Surrogate-model predictions

## sinoite (Si2N2O), Ag in place of one Si atom paired with a Cl interstitial
ML-predicted HSE06 results
binding energy evaluated at the conduction band's bottom: -0.81 eV

## 2H-WS2 (P63/mmc), Ba on W's site next to Si on W's site
estimated HSE06 results
neutral-state association energy: 1.54 eV

## hexagonal La2O3, Ca on La's site next to a vacancy of La
ML-predicted HSE06 results
complex binding energy, Ca_La(-1) + v_La(-3) → Ca_La–v_La(-4): -0.31 eV

## Hf0.5Zr0.5O2 in hafnia's polar orthorhombic form, with Hf and Zr in alternate (001) planes, B_Hf substitution next to B in place of one Hf atom
ML-estimated HSE06 results
binding energy for all-neutral constituents: 1.35 eV

## β-Ga2O3 (C2/m), Ga interstitial and the Ga interstitial side by side
ML-HSE06 results
complex binding energy, Ga_i(+1) + Ga_i(+1) + 2 e⁻ → Ga_i–Ga_i(0): 0.69 eV

## SiGe, ordered as zinc blende (the real alloy is random), Ca substituting for Ge paired with the Sn_Ge substitutional defect at nearest-neighbour distance
ML-estimated HSE06 results
binding energy (positive if they attract) (Ca_Ge(-1) + Sn_Ge(0) → Ca_Ge–Sn_Ge(-1)): 0.13 eV

## β-Si3N4, complex of the Te-on-N substitution and the H_i defect at nearest-neighbour separation
surrogate HSE06 results
binding energy of the 0 complex: 1.4 eV

## hexagonal GaN, pair made of the vanadium interstitial and the F interstitial
ML-predicted HSE06 results
pair binding energy (neutral pair from neutral constituents, positive means attraction): 3.31 eV

## monoclinic HfO2, tellurium replacing an oxygen atom beside lutetium substituting for hafnium
ML-predicted HSE06 results
complex binding energy, Lu_Hf(-1) + Te_O(+6) → Lu_Hf–Te_O(+5): 1.78 eV

## quartz-type GeO2, substitutional C on the O sublattice next to a Ni interstitial
ML-estimated HSE06 results
neutral binding energy: 1.55 eV

## 4H-SiC, Bi_Si-Si_C complex
ML-estimated HSE06 results
energy released by the reaction Bi_Si(-1) + Si_C(0) → Bi_Si–Si_C(-1): 0.28 eV

## α-quartz SiO2, C interstitial in the first coordination shell of C at a site normally held by O
surrogate HSE06 results
binding energy (positive if they attract) (between neutral defects): 4.28 eV